# Learned estimates of DFT results for materials that may not exist (not simulated directly)

Rh5Be4Zn(001) surface (space group P4/mmm, #123) by ML-r2SCAN -> work function 4.25 eV
CaZnHf2N4 (space group Cmcm, #63) by ML-r2SCAN -> m_e* 0.59 m_0